At the ML-r2SCAN level, ZrZn5Ni4IrPt2 (space group No. 111) shows an estimated band gap of 0.0 eV. At the ML-r2SCAN+rVV10 level, Cr (110) on Ga2O3 (010) (β-gallia structure) (remark: this method failed a lab check) shows a work of separation of 3.1 J/m². According to ML-r2SCAN+rVV10 with HSE06 band edges, R-3m RbSmO2(0001) on F-43m GaAs(111)A, fit 2 (remark: 4f levels left out) has a valence offset (film less substrate) of 0.4 eV. According to ML-r2SCAN with HSE06 band edges, an O-on-Cd antisite defect in ordered Cd0.25Zn0.75O (space group No. 215) (at the defect's most favorable μ limit) (remark: further charges may be stable) has a formation energy with Fermi level in mid gap of 3.9 eV. At the ML-r2SCAN level, Na3Sr2PaTe6 (space group C2/m) shows an estimated band gap of 1.5 eV. According to ML-PBE0, HfGeO4 (space group No. 26) (remark: without LO-TO splitting) has a top optical phonon of 845 cm-1. According to ML-r2SCAN+D3, amorphous As16Ga12Se72 (remark: a learned potential made the glass) has a formation energy of -0.1 eV/atom. At the ML-r2SCAN level, TiCr on a-SiO2 (remark: a learned potential made the glass) shows a unrelaxed work of separation of 2.9 J/m². According to ML-r2SCAN with HSE06's shift, melt-quenched amorphous La2O3–HfO2–ZrO2 (28.2 mol% La2O3, 55.1 mol% HfO2, 16.7 mol% ZrO2) (remark: a learned potential made the glass; this method failed a lab check) has an estimated Tauc gap of 5.4 eV. At the ML-r2SCAN+rVV10 level, amorphous Ta79Ge21 oxide (remark: a learned potential made the glass) shows a formation energy of -2.8 eV/atom. According to ML-r2SCAN, a neutral N vacancy in K4InN2 (space group Cmcm) (N-rich) has a defect formation energy of 0.5 eV. At the ML-HSE06 level, NaMoOTi (space group No. 2) shows an estimated band gap of 0.0 eV. According to ML-r2SCAN with HSE06's shift, amorphous Si55Al45 oxynitride with 43% N (remark: a learned potential made the glass; this method failed a lab check) has an estimated Tauc gap of 5.2 eV. At the ML-r2SCAN level, PbMg2O4 (space group No. 91) shows an estimated band gap of 2.1 eV. At the ML-r2SCAN+rVV10 with HSE06 band edges level, monolayer HfSe2 on a Ni (100) electrode (remark: this method failed a lab check) shows an electron barrier of 0.2 eV. According to ML-r2SCAN, Na2Zn(OH)4 (space group No. 14) has an energy of formation of -1.4 eV/atom. According to ML-r2SCAN, Sr2CuRh3O8 (space group Cm) (remark: without LO-TO splitting) has a top optical phonon of 616 cm-1. At the ML-r2SCAN+rVV10 level, melt-quenched amorphous Sn33Ge45Se22 (at.%) (remark: a learned potential made the glass) shows a Young's modulus of 47 GPa. At the ML-r2SCAN+rVV10 with HSE06 band edges level, Fm-3m Pd(110) on Pmc21 AlGaN2(010) [wurtzite (10-10)] (remark: this method failed a lab check) shows an electron barrier of 2.5 eV. At the ML-r2SCAN with HSE06's shift level, amorphous Sb27S49Ta24 (remark: a learned potential made the glass; this method failed a lab check) shows an estimated Tauc gap of 1.5 eV. At the ML-r2SCAN+rVV10 level, a (010)-oriented surface of LaMg5Cu2 (space group No. 38) shows a surface energy of 1.0 J/m2. At the ML-r2SCAN level, a (210)-oriented surface of NaLaSn (space group No. 216) shows a surface energy of 0.7 J/m2. At the ML-r2SCAN+U level, TlCu3O2 (space group No. 216) shows a mean electron mass of 1.1 m_e. According to ML-r2SCAN+rVV10 with HSE06 band edges, a Co atom occupying a Cd lattice site in Cd3BeSe4 (space group No. 215) (at the defect's most favorable μ limit) (remark: further charges may be stable) has a formation energy with Fermi level in mid gap of 0.2 eV. At the ML-r2SCAN level, a (310)-oriented surface of Au3Pt4W (space group No. 229) shows a surface energy of 1.4 J/m2. At the ML-r2SCAN level, a-Co48Fe20Nb13P19 (at.%) (remark: a learned potential made the glass; the modulus is about 15% above a fully relaxed glass's) shows a Young's modulus of 165 GPa. At the ML-r2SCAN level, a neutral missing vanadium atom in Ca4V2FeBiO12 (space group No. 1) (V-rich) shows a defect formation energy of 11.4 eV. According to ML-r2SCAN+rVV10, Na2SiTeSeS (space group No. 36) has a hole mass of 1.1 m_e. At the ML-r2SCAN+rVV10 level, KAgCaCl4 (space group No. 11) shows a hole mass of 2.4 m_e. According to ML-HSE06, NaCaBiBr6 (space group No. 163) has an estimated band gap of 4.4 eV. At the ML-r2SCAN level, a (110)-oriented surface of Cs3VO3S (space group No. 11) shows a surface energy of 0.2 J/m2. According to ML-r2SCAN, BaPt on a-HfO2 (remark: a learned potential made the glass; this method failed a lab check) has an effective work function of 3.4 eV.